This document contains no calculations or measurements, only machine-learned estimates of what each named method would give. Some random noise has been added.

The table lists the ML-HSE06 neutral-pair binding energy for the first-neighbour pair formed by Cl at an interstitial site and the Sn-on-Si substitution in Si as about -0.5 eV.
For the C_i defect immediately neighbouring substitutional Ag in Ge, ML-HSE06 gives the pair stabilization energy (energy saved by combining two neutral defects into a neutral complex) as 1.65 eV.
The ML-HSE06 data give the neutral-pair binding energy for the Cu-on-Ge substitution in the first coordination shell of the Ge monovacancy in SiGe, ordered as zinc blende (the real alloy is random) as 1.4 eV.
At the ML-HSE06 level, the incremental binding energy (separate cluster and interstitial minus the combined complex, all neutral) for Ge containing the Al interstitial attached to a single Sn4V defect is 2.86 eV.
The ML-HSE06 number for the neutral-interstitial binding energy of an interstitial F atom attached to a dopant-vacancy complex of composition S2V in germanium is about 2.3 eV.
Property: pair binding energy (neutral charge states, negative if unbound); system: SiGe, ordered as zinc blende (the real alloy is random) containing Re at a site normally held by Si and an interstitial C atom as nearest neighbours; ML-HSE06 value: about 2.4 eV.
The ML-HSE06 result for the complex binding energy (sum of the two neutral formation energies minus that of the neutral pair) of the Co-on-Si substitution as a nearest neighbour of substitutional Zr in Si is 1.8 eV.
For the vacancy-centred SB2V cluster in silicon, the cluster binding energy (isolated neutral vacancy and dopants minus the neutral cluster) expected from ML-HSE06 is 4.2 eV.
Here the neutral binding energy (referenced to the two isolated neutral defects, positive if pairing is favoured) for the nearest-neighbour pair of a single Na atom replacing Si and substitutional Ni on the Si site in SiGe, ordered as zinc blende (the real alloy is random) is given by ML-HSE06 as about 0.7 eV.
Using ML-HSE06, we find that the binding energy for one Ba atom in place of a host Ge atom paired with a substitutional Cu atom at nearest-neighbour distance in Ge (Fd-3m) (remark: all defects neutral) is 1.77 eV.
